Estimates, from a fitted model

# ML-estimated band gap [eV]; ML-estimated formation enthalpy [eV/atom]
Er3InS6, 2.21, -1.92
Cu2CoGeSe4, 1.31, -0.32
Sn2HfSe6, 0.99, -0.77
SnBeNa2S4, 2.87, -1.04
cubic Na2.4Ag0.6NbO4 (I-43m), 3.19, -2.21
Rb2SnBr5.93I0.07, 2.81, -1.44
Cd0.33Mg0.67CO3, 5.77, -2.04
Zn3Si0.54Ge0.46O, 1.38, -0.66
DyS2, 1.98, -1.96
CdGe0.98Si0.02As2, 0.62, -0.11
Co0.4Cu0.6SnF6, 3.47, -2.42
AgZnB3S6, 3.17, -0.56
Ca2K0.6Nb3O10Rb0.4, 3.53, -3.02
Cs4MnBi2Cl12, 2.95, -1.70
Ir5.4Ti0.6In32S21, 1.35, -0.56
Cs2Ti0.77Sn0.23I6, 0.90, -1.25